| crystal | space group | case | method | ionization potential [eV] |
|---|---|---|---|---|
| Ba₃CaO₄ | Cmmm, No. 65 | (151)-oriented surface, from the bulk band edges | ML-HSE06 | 3.69 |
| Cs₃Cu₅O₄ | P2₁, No. 4 | (100)-oriented surface, from the bulk band edges | ML-r²SCAN+U | 2.75 |
| MgMnTe2 | P-4m2 | (112) surface, from the bulk band edges | ML-r²SCAN+rVV10 | 5.94 |
| olivine-type Ca₂S₄Sn | - | (103)-oriented surface, from the bulk band edges | ML-r²SCAN | 6.49 |
| O₈SrV₂Zr | C2/m, No. 12 | (001)-oriented surface, from the bulk band edges | ML-r²SCAN | 5.72 |
| BaCuS₃Sc | Cmcm, No. 63 | (112)-oriented surface, from the bulk band edges | ML-HSE06 | 4.60 |
| BCu₂InTe₄ | I-42m, No. 121 | (101)-oriented surface, from the bulk band edges | ML-r²SCAN+rVV10 | 4.73 |
| Be₈O₁₅PRb₉ | P-1, No. 2 | (100)-oriented surface, from the bulk band edges | ML-r²SCAN | 3.33 |
| Hf₂N₆Sr₃Th | C2/m, No. 12 | (10-1)-oriented surface, from the bulk band edges | ML-r²SCAN | 2.78 |
| Al₄BeS₇ | C2/m, No. 12 | (001)-oriented surface, from the bulk band edges | ML-r²SCAN+rVV10 | 6.53 |
| CaNb2O3(AsO4)2 | P21212 | (001) surface, from the bulk band edges | ML-r²SCAN | 8.37 |
| RuVCl6 | P31m | (10-10) surface, from the bulk band edges | ML-HSE06 | 7.38 |